compound; space group; system; functional; remark; result
CsAg2NiO2; Pnnm; -; ML-r²SCAN+rVV10; -; electron band mass 3.0 m_e
Zn2SnPoSCl4; Pcca; -; ML-r²SCAN+rVV10; -; bulk modulus 20.0 GPa
Y7Sc2CoP10Pd; Cm; -; ML-r2SCAN; -; plasma energy ħω_p 1.81 eV
RbLiS; Pnma; Ag on Li's site; ML-HSE06; further charges may be stable; transition level ε(+1/0) measured from the VBM 0.54 eV
a-Si0.72Mg0.2Al0.08O1.76; -; -; ML-r²SCAN with HSE06's shift; "a learned potential made the glass; this method failed a lab check"; predicted E_g (Tauc) 6.53 eV
Mg2ZnCr3S8; R-3m; -; ML-r2SCAN; -; plasma energy ħω_p 1.19 eV
InGaAs2(001) with a Sc2Sb overlayer; -; -; ML-r²SCAN with HSE06 band edges; this method failed a lab check; barrier height Φ_Bn -0.33 eV
CsAu2As2; C2/m; (101) surface; ML-r²SCAN+rVV10; -; work function φ 3.67 eV
Hf8H8Cu3Rb2O16; P-1; -; ML-r²SCAN+rVV10; -; formation energy from the elements -2.35 eV atom⁻¹
La4ZrC10; Fmmm; -; ML-r2SCAN; -; plasma energy ħω_p 4.96 eV
a-Ga7Ge12S81; -; -; ML-r²SCAN+D3; a learned potential made the glass; formation energy -0.15 eV atom⁻¹
ZrTiPtO2; Pca21; -; ML-LDA; -; bulk modulus 214 GPa
silicon aluminum tantalum oxide glass (Al/(Si+Al+Ta) = 0.08, Ta/(Si+Al+Ta) = 0.04); -; -; ML-HSE06; a learned potential made the glass; predicted electronic gap counting tail states 5.81 eV
film of hexagonal Nb2GaC(0001) on rhombohedral RbLuO2(10-14), fit 2; -; -; ML-r²SCAN+rVV10; this method failed a lab check; W_sep 1.18 J/m2
BaCu2SiSe4; I222; -; ML-HSE06; -; formation energy from the elements -0.92 eV atom⁻¹
Cs4Gd3Be3NbS15; P-1; -; ML-r²SCAN+rVV10 and PBEsol+U; -; electronic part of the relative permittivity (ε_el) 5.32